Machine-learning estimates for materials that may not exist:

1. intermetallic Ir$_{2}$Cu$_{2}$Al (I4/mmm, #139): ML-r²SCAN Poisson's coefficient ν 0.317
2. BaSb3 (R-3m): ML-r²SCAN+rVV10 Poisson's coefficient ν 0.281
3. intermetallic NiPd$_{4}$Cu$_{5}$ (P4/mmm, #123): ML-r²SCAN Poisson's coefficient ν 0.370
4. intermetallic CaRhPt$_{3}$ (I4mm, #107): ML-r²SCAN Poisson's coefficient ν 0.321
5. Ba$_{3}$Mg$_{2}$(BO$_{3}$)$_{3}$Cl (C222$_{1}$, #20): ML-r²SCAN Poisson's coefficient ν 0.318
6. RuPd6Pt (P4/mmm): ML-r²SCAN Poisson's coefficient ν 0.342
7. Y$_{7}$Cu$_{3}$Ag$_{8}$Sn$_{7}$S$_{23}$ (P$\bar{4}$m2, #115): ML-r²SCAN Poisson's coefficient ν 0.338
8. Sc10P3O3 (P-62m): ML-r²SCAN Poisson's coefficient ν 0.234
9. C$_{5}$H$_{15}$B$_{10}$IO$_{2}$ (P$\bar{1}$, #2): ML-r²SCAN+rVV10 Poisson's coefficient ν 0.289
10. HgS$_{2}$O$_{5}$ (Cmcm, #63): ML-r²SCAN+rVV10 Poisson's coefficient ν 0.362
11. Ba$_{2}$Pd$_{2}$Si$_{2}$N (C2/m, #12): ML-r²SCAN Poisson's coefficient ν 0.302
12. intermetallic Th$_{10}$CuNiBi$_{6}$ (Aem2, #39): ML-r²SCAN Poisson's coefficient ν 0.308
13. La$_{3}$Al$_{3}$Ga$_{18}$Sn$_{6}$Rh$_{7}$ (P4/nmm, #129): ML-r²SCAN Poisson's coefficient ν 0.294
14. intermetallic TbWGa$_{3}$ (Cmmm, #65): ML-r²SCAN Poisson's coefficient ν 0.250
15. intermetallic BaBiAu$_{3}$ (Cmcm, #63): ML-r²SCAN Poisson's coefficient ν 0.386
16. intermetallic CaNiGa (Imm2, #44): ML-r²SCAN Poisson's coefficient ν 0.300
17. La$_{2}$Co$_{4}$SnSb$_{3}$ (lanthanum cobalt tin antimonide) (P$\bar{4}$m2, #115): ML-r²SCAN Poisson's coefficient ν 0.279
18. Ni2Sc3B2N3 (I4/mmm): ML-r²SCAN Poisson's coefficient ν 0.249
19. AgRhF$_{7}$ (silver rhodium fluoride) (P2$_{1}$/c, #14): ML-r²SCAN Poisson's coefficient ν 0.286
20. TaPt4Ge12 (Im-3): ML-r²SCAN Poisson's coefficient ν 0.398
21. Mg2HfZr (P4mm): ML-r²SCAN Poisson's coefficient ν 0.263
22. CoPd$_{5}$S (cobalt palladium sulfide) (P4/mmm, #123): ML-r²SCAN Poisson's coefficient ν 0.352
23. intermetallic Ni$_{2}$Ir$_{3}$Os$_{5}$ (P4mm, #99): ML-r²SCAN Poisson's coefficient ν 0.248
24. AgAuTe$_{2}$ (silver gold telluride) (P4/mmm, #123): ML-r²SCAN Poisson's coefficient ν 0.372